# Predictions of a model fitted to DFT for materials that may not exist (not first-principles results)

Compound & Space group & Case & Theory & Surface energy σ [J m-2] \\
\hline
Hf7B10N2 & P-3m1, #164 & (01-14) face & ML-PBEsol & 2.97 \\
La2MnO2Se2 & P-4m2 & (001) surface & ML-r²SCAN & 0.87 \\
YPt2Ge & Pnma, #62 & (001) face & ML-r²SCAN & 1.39 \\
Ba3ReN4 & Pmn21, #31 & (011) face & ML-r²SCAN & 0.47 \\